1. AlCo2Ge2 [#139]: ML-GGA-PBEsol resistivity ρ at 300 K 15.5 μΩ cm
2. Hf2Co21B6 [#107]: ML-GGA-PBEsol resistivity ρ at 300 K 56 μΩ cm
3. DyAs2Al3 [#191]: ML-r²SCAN resistivity ρ at 300 K 28.2 μΩ cm
4. Y3Fe2Si3 [#63]: ML-r²SCAN resistivity ρ at 300 K 83 μΩ cm
5. NaCl-type PrBi: ML-r²SCAN resistivity ρ at 300 K 27.4 μΩ cm
6. ZrCu2Zn3 [#10]: ML-r²SCAN resistivity ρ at 300 K 21.8 μΩ cm
7. CuGeTe4 [#12]: ML-r²SCAN resistivity ρ at 300 K 33.8 μΩ cm
8. ZrTa2C3 [#71]: ML-r²SCAN resistivity ρ at 300 K 18.8 μΩ cm